Machine-learning estimates, not calculations

Task: estimate the ML-predicted r2SCAN+rVV10 result for a film of cubic Cu15Si4(110) on tetragonal Co2B(101).
Answer: work of interfacial separation 3.93 J m-2

Q: What does ML-predicted r2SCAN+rVV10 give for P63/mcm Hf5Ge3(10-11) on R32 Ni3S2(21-31)?
A: The work of interfacial separation is 3.28 J m-2.

Q: What does ML-predicted r2SCAN+rVV10 give for a film of cubic Rh(111) on cubic SrSe(100) (remark: this method failed a lab check: work of separation)?
A: The work of interfacial separation is 1.42 J m-2.

Task: estimate the ML-predicted r2SCAN+rVV10 result for Pd(111) bonded to diamond-structured C(001) (remark: this method failed its lab check).
Answer: work of separation (WoS) 3.75 J m-2

Q: What does ML-predicted r2SCAN+rVV10 give for a film of hexagonal Mg(10-10) on tetragonal Hf2Si(211)?
A: The work of interfacial separation is 2.15 J m-2.

Q: What does ML-predicted r2SCAN+rVV10 give for a film of cubic Al(100) on orthorhombic TlAgTe(100) (remark: this method failed a lab check: work of separation)?
A: The work of interfacial separation is 0.87 J m-2.

Task: estimate the ML-predicted r2SCAN+rVV10 result for I41md NbP(001) on Im-3m W(100).
Answer: work of interfacial separation 4.62 J m-2

Q: What does ML-predicted r2SCAN+rVV10 give for a film of cubic Li(100) on cubic LuS(100)?
A: The work of interfacial separation is 0.88 J m-2.

Task: estimate the ML-predicted r2SCAN+rVV10 result for Au(111) bonded to Y2SiO5(001) (remark: this method failed a lab check: a work of adhesion's change between two substrates).
Answer: work of separation (WoS) 0.78 J m-2

Q: What does ML-predicted r2SCAN+rVV10 give for a film of orthorhombic FeAl6(001) on tetragonal Bi2O2Se(101) (remark: this method failed a lab check: work of separation)?
A: The work of interfacial separation is 1.73 J m-2.

Task: estimate the ML-predicted r2SCAN+rVV10 result for a film of cubic SrS(100) on rhombohedral LiCoO2(10-14).
Answer: work of interfacial separation 0.7 J m-2

Q: What does ML-predicted r2SCAN+rVV10 give for a film of trigonal Ac2O3(0001) on orthorhombic PbBr2(001)?
A: The work of interfacial separation is 0.66 J m-2.

Q: What does ML-predicted r2SCAN+rVV10 give for P63mc MoN(10-10) on Pm-3m SrMg(100)?
A: The work of interfacial separation is 2.27 J m-2.

Q: What does ML-predicted r2SCAN+rVV10 give for a film of orthorhombic Co2Si(100) on rhombohedral Bi2Se3(0001) (remark: this method failed a lab check: work of separation)?
A: The work of interfacial separation is 1.92 J m-2.

Task: estimate the ML-predicted r2SCAN+rVV10 result for a film of cubic Mo3Si(111) on trigonal MgCl2(0001) (remark: this method failed a lab check: work of separation).
Answer: work of interfacial separation 0.61 J m-2

Q: What does ML-predicted r2SCAN+rVV10 give for a film of tetragonal MnIr(110) on cubic HfMo2(110)?
A: The work of interfacial separation is 4.65 J m-2.

Task: estimate the ML-predicted r2SCAN+rVV10 result for a film of cubic Yb(111) on orthorhombic WP2(111).
Answer: work of interfacial separation 2.44 J m-2

Q: What does ML-predicted r2SCAN+rVV10 give for a film of cubic Cu(111) on rhombohedral Ni3Se2(10-11)?
A: The work of interfacial separation is 1.79 J m-2.

Task: estimate the ML-predicted r2SCAN+rVV10 result for a film of cubic LiBr(110) on orthorhombic V2MoO8(010).
Answer: work of interfacial separation 0.55 J m-2

Q: What does ML-predicted r2SCAN+rVV10 give for a film of TiSi2(010) [Cmcm] on hexagonal Sr(10-10)?
A: The work of interfacial separation is 2.13 J m-2.

Task: estimate the ML-predicted r2SCAN+rVV10 result for a film of cubic NaCl(110) on rhombohedral ZnSnF6(01-12).
Answer: work of interfacial separation 0.6 J m-2

Task: estimate the ML-predicted r2SCAN+rVV10 result for a film of tetragonal NbP(101) on tetragonal TiAlN2(001) [rock salt (100)].
Answer: work of interfacial separation 2.27 J m-2

Q: What does ML-predicted r2SCAN+rVV10 give for a film of hexagonal YCu5(0001) on hexagonal YB2(10-10)?
A: The work of interfacial separation is 4.05 J m-2.

Q: What does ML-predicted r2SCAN+rVV10 give for a film of cubic Fe4N(100) on cubic ScS(100)?
A: The work of interfacial separation is 2.35 J m-2.

Q: What does ML-predicted r2SCAN+rVV10 give for a film of hexagonal ZnS(0001)A [4H polytype] on hexagonal Sr3GaN3(0001)?
A: The work of interfacial separation is 0.84 J m-2.

Q: What does ML-predicted r2SCAN+rVV10 give for a film of tetragonal SnO2(110) on trigonal CaMg2N2(0001)?
A: The work of interfacial separation is 1.45 J m-2.

Task: estimate the ML-predicted r2SCAN+rVV10 result for a film of monoclinic ZnV2O6(10-1) on rhombohedral NaN3(11-20).
Answer: work of interfacial separation 0.53 J m-2

Q: What does ML-predicted r2SCAN+rVV10 give for Pnma Sn2S3(001) on P42/mnm SnO2(110)?
A: The work of interfacial separation is 0.5 J m-2.

Task: estimate the ML-predicted r2SCAN+rVV10 result for P-421m AgYTe2(001) on R-3m NaInS2(10-11).
Answer: work of interfacial separation 0.44 J m-2

Task: estimate the ML-predicted r2SCAN+rVV10 result for a film of tetragonal In(101) on rhombohedral Ca2PI(10-14) (remark: this method failed a lab check: work of separation).
Answer: work of interfacial separation 0.69 J m-2

Task: estimate the ML-predicted r2SCAN+rVV10 result for a film of cubic InTe(110) on cubic BN(110) (remark: this method failed a lab check: work of separation).
Answer: work of interfacial separation 0.38 J m-2

Task: estimate the ML-predicted r2SCAN+rVV10 result for Ag(111) bonded to α-silicon nitride-structured Si3N4(10−10) (remark: this method failed its lab check).
Answer: work of separation (WoS) 1.33 J m-2